# Neural-network predictions for known or invented materials (not calculations)

ScInSe2 (scandium indium selenide) (R-3m)
functional: ML-TASK
estimated band gap: 0.56 eV

body-centered cubic V, Ga as a dilute alloying solute
functional: ML-DFT-r2SCAN
enthalpy of dissolution of the solute from its elemental form: -0.95 eV

CrO8V2 (C2/m), neutral vanadium vacancy, V-rich
functional: ML-r2SCAN+rVV10
formation energy: 11.08 eV

Nd2SmPa3O12 (neodymium samarium protactinium oxide) (Fddd), Nd antisite on the Sm site
functional: ML-r2SCAN with HSE06 band edges
remark: further charges may be stable; 4f levels left out
donor level (1+/0) above Ev: 0.58 eV

Mn8Y2Cs6O3F32 (Fmm2)
functional: ML-r2SCAN+U
formation energy: -3.12 eV per atom

NaLiH3CSO6 (P21/c)
functional: ML-DFT-HSE06
estimated band gap: 6.93 eV

monolayer HfS2 on Ir(100)
functional: ML-r2SCAN+rVV10 with HSE06 band edges
remark: this method failed a lab check
n-type Schottky barrier height: 0.67 eV

TlYSe2 (R-3m)
functional: ML-r2SCAN+rVV10
electron band mass: 0.85 m_0

intermetallic YZn9In3Co9 (C2/m)
functional: ML-DFT-r2SCAN
ωp: 3.08 eV

Ni2TiSi (nickel titanium silicide) (P6_3/mmc)
functional: ML-DFT-r2SCAN
formation energy: -0.69 eV per atom

MnCoB36Ru21 (P-3m1), neutral Ru vacancy, Ru-rich
functional: ML-DFT-r2SCAN
formation energy: 2.48 eV

intermetallic Sr3Rh4Bi4 (I-43m)
functional: ML-r2SCAN+rVV10
bulk modulus B0: 79 GPa

HfC on InAlAs2(110)
functional: ML-r2SCAN with HSE06 band edges
remark: this method failed a lab check
n-type Schottky barrier height: 0.38 eV

Zn2YSb5Te2Se4 (P2_1/c)
functional: ML-DFT-HSE06
estimated band gap: 0.88 eV

cubic YMg(100)/cubic SiGe(110)
functional: ML-r2SCAN+rVV10 with HSE06 band edges
remark: this method failed a lab check
n-type Schottky barrier height: 0.72 eV

AlAs0.8125P0.1875/Ge heterostructure, (001) orientation, at the in-plane lattice constant of AlP
functional: ML-HSE06+SOC
remark: this method failed a lab check
ΔEv (AlAs0.8125P0.1875 relative to Ge): -1.40 eV

Fe2Cu5Sn2Pd7 (P-6m2)
functional: ML-DFT-r2SCAN
bulk modulus B0: 161 GPa

CaSO4 (F-43m), (1 1 0) face
functional: ML-r2SCAN+rVV10
ionization energy: 7.29 eV

Zr2In2C (P-3m1), (0001) surface
functional: ML-DFT-r2SCAN
WF: 4.22 eV

AsW7 (I-4)
functional: ML-DFT-r2SCAN
remark: without LO-TO splitting
maximum zone-center phonon frequency (no LO-TO splitting): 253 cm⁻¹

P-3m1 AgScSe2(0001) on Pnma YCuS2(001)
functional: ML-r2SCAN+rVV10 with HSE06 band edges
ΔEv (AgScSe2 relative to YCuS2): 1.53 eV

Sr9In11Co6SiNi3 (P-62m)
functional: ML-DFT-r2SCAN
estimated band gap: 0.00 eV

Ti4AlNi8Pt3 (I4/mmm)
functional: ML-DFT-r2SCAN
electron-phonon resistivity at 300 K: 27.3 micro-ohm cm

intermetallic Zr2Al (P-62m), (11-21) face
functional: ML-DFT-r2SCAN
surface formation energy: 1.82 J/m²